BaZnAs2O5 (space group P3221); ML-r2SCAN; high-frequency dielectric constant ε∞: 3.43